Machine-learning estimates, not calculations

cubic HfPdSn(100)/chalcopyrite ZnSnSb$_{2}$(100) interface
functional: ML-predicted r²SCAN+rVV10
work per unit area to separate the interface into two free surfaces: 1.57 J/m2

Pnma TiSi(001) on Fm-3m Rh(111)
functional: ML-predicted r²SCAN+rVV10
work per unit area to separate the interface into two free surfaces: 4.37 J/m2

orthorhombic Pt$_{2}$Ge$_{3}$(100)/hexagonal LaSeF(10-10) interface
functional: ML-predicted r²SCAN+rVV10
remark: this method failed a lab check: work of separation
work per unit area to separate the interface into two free surfaces: 0.73 J/m2

tetragonal LaOBr(001)/hexagonal MoS$_{2}$(0001) interface
functional: ML-predicted r²SCAN+rVV10
work per unit area to separate the interface into two free surfaces: 0.23 J/m2

C15 YPt$_{2}$(111)/orthorhombic KO(010) interface
functional: ML-predicted r²SCAN+rVV10
remark: this method failed a lab check: work of separation
work per unit area to separate the interface into two free surfaces: 1.38 J/m2

tetragonal LiOH(001)/cubic ZnS(100) interface
functional: ML-predicted r²SCAN+rVV10
work per unit area to separate the interface into two free surfaces: 0.38 J/m2

MAX-phase V$_{2}$GaC(0001)/cubic BaSnO$_{3}$(100) interface
functional: ML-predicted r²SCAN+rVV10
remark: this method failed a lab check: work of separation
work per unit area to separate the interface into two free surfaces: 3.56 J/m2

zinc-blende AlSb(111)A/rhombohedral SmSI(0001) interface
functional: ML-predicted r²SCAN+rVV10
work per unit area to separate the interface into two free surfaces: 0.29 J/m2

C15 LuIr$_{2}$(110)/CsCl-type NdZn(110) interface
functional: ML-predicted r²SCAN+rVV10
work per unit area to separate the interface into two free surfaces: 3.7 J/m2

I4/mmm HfH2(101) on Fm-3m YH2(111)
functional: ML-predicted r²SCAN+rVV10
work per unit area to separate the interface into two free surfaces: 1.39 J/m2

cubic CoSi$_{2}$(110)/half-Heusler TmNiSb(110) interface
functional: ML-predicted r²SCAN+rVV10
remark: this method failed a lab check: work of separation
work per unit area to separate the interface into two free surfaces: 2.62 J/m2

P-3m1 ZrS2(0001) on I-42m Cu2CdGeTe4(001)
functional: ML-predicted r²SCAN+rVV10
work per unit area to separate the interface into two free surfaces: 0.37 J/m2

C15 YRh$_{2}$(110)/tetragonal CoPt(100) interface
functional: ML-predicted r²SCAN+rVV10
work per unit area to separate the interface into two free surfaces: 4.53 J/m2

hexagonal Nb$_{2}$AlC(0001)/fcc Au(110) interface
functional: ML-predicted r²SCAN+rVV10
work per unit area to separate the interface into two free surfaces: 3.99 J/m2

orthorhombic Ti$_{9}$Se$_{2}$(010)/cubic RuSi(110) interface
functional: ML-predicted r²SCAN+rVV10
remark: this method failed a lab check: work of separation
work per unit area to separate the interface into two free surfaces: 3.01 J/m2

cubic LaNi$_{2}$(111)/delafossite PtCoO$_{2}$(0001) interface
functional: ML-predicted r²SCAN+rVV10
work per unit area to separate the interface into two free surfaces: 4.72 J/m2

tetragonal Nb$_{5}$Si$_{3}$(100)/α-CdP$_{2}$(010) interface
functional: ML-predicted r²SCAN+rVV10
remark: this method failed a lab check: work of separation
work per unit area to separate the interface into two free surfaces: 2.24 J/m2

TiAl(101) on top of Li$_{3}$PO$_{4}$(110) (lithiophosphate structure)
functional: ML-predicted r²SCAN+rVV10
remark: this method failed a lab check: a work of adhesion's change between two substrates
reversible work per unit area to separate the interface into two free surfaces: 0.74 J/m2

Fd-3m TiW(111) [bcc (111)] on Cmc21 Bi2SiO5(100)
functional: ML-predicted r²SCAN+rVV10
remark: this method failed a lab check: work of separation
work per unit area to separate the interface into two free surfaces: 4.94 J/m2

body-centered tetragonal In(110)/tetragonal AgInSe$_{2}$(101) interface
functional: ML-predicted r²SCAN+rVV10
remark: this method failed a lab check: work of separation
work per unit area to separate the interface into two free surfaces: 0.75 J/m2

orthorhombic Co$_{2}$Si(100)/β-CdUO$_{4}$(010) interface
functional: ML-predicted r²SCAN+rVV10
remark: this method failed a lab check: work of separation
work per unit area to separate the interface into two free surfaces: 2.27 J/m2

Fm-3m Co2MnAl(111) on P63/mcm Sc5Si3(0001)
functional: ML-predicted r²SCAN+rVV10
work per unit area to separate the interface into two free surfaces: 3.71 J/m2

half-Heusler TmNiSb(100)/half-Heusler TaRuSb(110) interface
functional: ML-predicted r²SCAN+rVV10
work per unit area to separate the interface into two free surfaces: 2.68 J/m2

Im-3m K(100) on P-6m2 NbN(10-10)
functional: ML-predicted r²SCAN+rVV10
work per unit area to separate the interface into two free surfaces: 1.2 J/m2